# Properties predicted by machine learning for possibly hypothetical materials

Formula; Space group; Case; Functional; Result
triclinic NbPb₁₅Te₂₄; P1, triclinic; temperature: 300; ML-r2SCAN+rVV10; lattice contribution to the thermal conductivity at 300 K (directional average, single isotope per element, r2SCAN + BTE) 0.39 W/(m·K)
tetragonal InZn₂Co; P4̄2₁m, tetragonal; (100) surface plane; ML-r2SCAN; WF 4.26 eV